Estimated by a model fitted to DFT

| compound | functional | remark | interfacial work of separation [J m-2] |
|---|---|---|---|
| ZrB₂(11-20) on a BaHI(001) substrate | estimated r2SCAN+rVV10 | this method failed a lab check: work of separation | 0.46 |
| PaN(100) on a SnO(001) substrate | estimated r2SCAN+rVV10 | this method failed a lab check: work of separation | 1.02 |
| Pm-3m MgAu(110) on P-43m Cu3NbSe4(110) | estimated r2SCAN+rVV10 | this method failed a lab check: work of separation | 0.94 |
| P63/mmc Ru(0001) on I41/amd TbPO4(100) | estimated r2SCAN+rVV10 | this method failed a lab check: work of separation | 1.01 |
| TbHg(110) on a LuS(100) substrate | estimated r2SCAN+rVV10 | - | 1.54 |
| AlN(10-10) on an Ag₂BaGeS₄(100) substrate | estimated r2SCAN+rVV10 | - | 0.68 |
| Pmn21 AgCu2PS4(010) on P-3m1 MgI2(01-11) | estimated r2SCAN+rVV10 | - | 0.34 |
| Pnma IrGe(011) on R-3m LiCoO2(0001) | estimated r2SCAN+rVV10 | this method failed a lab check: work of separation | 0.94 |
| Th(100) on a BaSnO₃(100) substrate | estimated r2SCAN+rVV10 | this method failed a lab check: work of separation | 3.08 |
| Nb₆C₅(110) on a Cu(111) substrate | estimated r2SCAN+rVV10 | - | 2.99 |
| Pd(100) on a CuAu(001) substrate | estimated r2SCAN+rVV10 | - | 3.96 |
| Sc(0001) bonded to Ga-terminated Ti₂GaC(0001) | estimated r2SCAN+rVV10 | this method has passed no lab check, and failed one on pairs that react | 3.41 |
| HfW₂(100) on an AgCoO₂(10-10) substrate | estimated r2SCAN+rVV10 | this method failed a lab check: work of separation | 3.12 |
| ThN(110) on a Ni₂Si(001) substrate | estimated r2SCAN+rVV10 | - | 3.9 |
| Ta₄N₅(100) on a BaZrO₃(100) substrate | estimated r2SCAN+rVV10 | this method failed a lab check: work of separation | 1.6 |
| Cd(0001) on LiCl(110) (rock salt structure) | estimated r2SCAN+rVV10 | this method failed a lab check: a work of adhesion's change between two substrates | 0.33 |
| RbSmS₂(0001) on an InP(111)B substrate | estimated r2SCAN+rVV10 | - | 0.64 |
| F-43m InP(111)B on R3m Sb2TeSe2(0001) | estimated r2SCAN+rVV10 | - | 0.34 |
| CoAl(110) bonded to diamond-type C(001) | estimated r2SCAN+rVV10 | this method failed its lab check | 3.11 |
| CuPd(110) on W-ended W2B(001) (CuAl2 structure) | estimated r2SCAN+rVV10 | this method has passed no lab check, and failed one on pairs that react | 4.85 |
| Be(0001) bonded to Sc₂O₃(110) | estimated r2SCAN+rVV10 | this method failed a lab check: a work of adhesion's change between two substrates | 1.38 |
| SrSn(111) on a LaSb(100) substrate | estimated r2SCAN+rVV10 | - | 0.84 |
| Hf₃AlN(010) on a ZrRh₃(110) substrate | estimated r2SCAN+rVV10 | - | 5.41 |
| YSe(100) on a TaC(100) substrate | estimated r2SCAN+rVV10 | - | 1.29 |